Estimates for ideal, clean interfaces

1. tetragonal MgH2(110) on cubic AgBr(110): ML-estimated r2SCAN+rVV10 work of separation 0.56 J m⁻²
2. F-43m AlP(100) on P63/mmc TlInS2(0001): ML-estimated r2SCAN+rVV10 work of separation 0.35 J m⁻²
3. tetragonal ZnCN2(110) on cubic ScF3(110): ML-estimated r2SCAN+rVV10 work of separation 0.49 J m⁻²
4. orthorhombic RuB2(001) on wurtzite-derived Mg2PN3(100): ML-estimated r2SCAN+rVV10 (remark: this method failed a lab check: work of separation) work of separation 1.77 J m⁻²
5. hexagonal NbB2(10-11) on monoclinic BiSe2(10-1): ML-estimated r2SCAN+rVV10 (remark: this method failed a lab check: work of separation) work of separation 1.46 J m⁻²
6. Fm-3m Au(100) on P-4m2 AlInP2(100) [zincblende (110)]: ML-estimated r2SCAN+rVV10 (remark: this method failed a lab check: work of separation) work of separation 1.69 J m⁻²
7. monoclinic HfS3(001) on orthorhombic CaZrO3(001): ML-estimated r2SCAN+rVV10 work of separation 0.39 J m⁻²
8. YAlO3(100)–Mo(110) interface: ML-estimated r2SCAN+rVV10 (remark: this method failed a lab check: a work of adhesion's change between two substrates) work of separation 1.86 J m⁻²
9. Pbcn V2C(111) on I4/mcm Mo5Ge3(110): ML-estimated r2SCAN+rVV10 work of separation 4.34 J m⁻²
10. fcc Cu(111) on cubic PbSe(110): ML-estimated r2SCAN+rVV10 (remark: this method failed a lab check: work of separation) work of separation 1.28 J m⁻²
11. cubic Ba2MgWO6(110) on rutile CoF2(100): ML-estimated r2SCAN+rVV10 work of separation 1.59 J m⁻²
12. cubic FeRh(100) on hexagonal NbSe2(0001): ML-estimated r2SCAN+rVV10 work of separation 2.36 J m⁻²
13. cubic PtAl(100) on C40 TaGe2(10-10): ML-estimated r2SCAN+rVV10 work of separation 2.51 J m⁻²
14. P-6m2 MoP(10-11) on P42/mnm ZnF2(110): ML-estimated r2SCAN+rVV10 (remark: this method failed a lab check: work of separation) work of separation 1 J m⁻²
15. Fm-3m Rh(100) on P6/mmm YB2(10-11): ML-estimated r2SCAN+rVV10 work of separation 4.32 J m⁻²
16. cubic ZrRu(110) on cubic CaSe(100): ML-estimated r2SCAN+rVV10 (remark: this method failed a lab check: work of separation) work of separation 1.26 J m⁻²